Provenance: each value below was estimated by a machine-learned model emulating the named method, and none was calculated or measured. Some random noise has been added.

Checked the estimated HSE06 complex binding energy (sum of the two neutral formation energies minus that of the neutral pair) for one Li atom in an interstitial position trapped at the Sn vacancy in SnO2 and got 4.4 eV.
The table lists the estimated HSE06 neutral-pair binding energy (positive when the pair is more stable than its separate neutral parts) for substitutional Sc on the Zn site and F at an interstitial site in adjacent positions in the crystalline InGaZnO4, with Ga and Zn ordered in rows lattice as 3.7 eV.
Here the pair binding energy (neutral charge states, negative if unbound) for the Zn monovacancy immediately neighbouring the Br-on-Te substitution in ZnTe is given by estimated HSE06 as 2.0 eV.
System: interstitial H sitting between the Sr film and the Si(001) surface (remark: an idealized interface); functional: estimated r2SCAN; segregation energy (final minus initial energy as the dopant leaves the semiconductor interior for the best interface site): -1.8 eV.
Modelling an interstitial C atom and a single Zr atom replacing Ge on neighbouring sites in SiGe, ordered as zinc blende (the real alloy is random) with estimated HSE06, one finds that the pair binding energy (neutral charge states, negative if unbound) is 2.54 eV.
